Reminder to self: ML-estimated Vickers hardness of Sb₁₂Se = 2.8 GPa.
Table 1. Selected properties of Ge₄As₅ (Pnma). ML-estimated hardness: 1.10 GPa